Mn₃Ge (space group Pm3̄m, #221), Mn_Ge + Ge_Mn antisite pair, charge: 0 by ML-r2SCAN → total energy change on exchanging the positions of two nearby atoms 1.42 eV
ZrTi₇V₁₆O₅₆ (space group Fm3̄m, #225), Zr_Ti + Ti_Zr antisite pair, charge: 0 by ML-r2SCAN → total energy change on exchanging the positions of two nearby atoms 0.21 eV
ZnV2O6 (space group P42/mnm), Zn and V on each other's sites, charge: 0 by ML-r2SCAN → total energy change on exchanging the positions of two nearby atoms 0.73 eV
Ac8S9 (space group R-3m), Ac and S on each other's sites, charge: 0 by ML-r2SCAN+rVV10 → total energy change on exchanging the positions of two nearby atoms 6.66 eV